crystal  space group  functional  remark  result
Ni4 Rh3  I4/mmm  ML-hybrid DFT (HSE06)  -  predicted band-gap energy 0.00 eV
Cr3Pb/amorphous SiO2  -  ML-DFT (r2SCAN)  a learned potential made the glass; this method failed a lab check  effective work function 4.22 eV
Te2 Zn1  Pa-3  ML-DFT (r2SCAN)  -  electronic part of the relative permittivity at the r²SCAN level 14.8
Au3 Pt1  P63/mmc  ML-DFT (r2SCAN)  -  heat of formation 0.04 eV atom⁻¹